Machine-learning estimates, not calculations

## TiAl3 (101)/CoGe (110) interface
ML-predicted r2SCAN+rVV10 results
W_sep: 3.75 J/m^2

## F-43m SiC(111)A on R-3m KPrO2(0001)
ML-predicted r2SCAN+rVV10 results
W_sep: 0.66 J/m^2